Predictions of a model fitted to DFT for possibly hypothetical materials (not simulated directly)

ML-r²SCAN+rVV10 with HSE06 band edges run on monolayer WSi2N4 on NbC(100) (remark: this method failed a lab check) finished: electron barrier = 0.48 eV
ML-r²SCAN+rVV10 with HSE06 band edges run on 1L-SnS2 supported on TaC(100) (remark: this method failed a lab check) finished: electron barrier = 0.14 eV
ML-r²SCAN+rVV10 with HSE06 band edges run on 1L-ZrNCl supported on Cu(110) (remark: this method failed a lab check) finished: electron barrier = 0.05 eV
ML-r²SCAN+rVV10 with HSE06 band edges run on monolayer HfSe2 on Pt(111) (remark: this method failed a lab check) finished: electron barrier = 0.49 eV
ML-r²SCAN+rVV10 with HSE06 band edges run on monolayer GaS on Ta(111) (remark: this method failed a lab check) finished: electron barrier = 1.70 eV
ML-r²SCAN+rVV10 with HSE06 band edges run on 1L-SnO supported on NbS2 (remark: this method failed a lab check) finished: electron barrier = 3.25 eV
ML-r²SCAN+rVV10 with HSE06 band edges run on monolayer WS2 on Ni(111) (remark: this method failed a lab check) finished: electron barrier = 0.82 eV
ML-r²SCAN+rVV10 with HSE06 band edges run on monolayer MoSi2N4 on TaN(100) (remark: this method failed a lab check) finished: electron barrier = -0.15 eV
ML-r²SCAN+rVV10 with HSE06 band edges run on 1L-SnS2 supported on Ti2CCl2 (remark: this method failed a lab check) finished: electron barrier = 0.25 eV
ML-r²SCAN+rVV10 with HSE06 band edges run on 1L-WSi2N4 supported on PdTe2 (remark: this method failed a lab check) finished: electron barrier = 1.73 eV
ML-r²SCAN+rVV10 with HSE06 band edges run on 1L-MoS2 supported on ZrTe2 (remark: this method failed a lab check) finished: electron barrier = 0.82 eV
ML-r²SCAN+rVV10 with HSE06 band edges run on 1L-α-In2Se3 (octahedral In down) supported on RuO2(110) (remark: this method failed a lab check) finished: electron barrier = 0.10 eV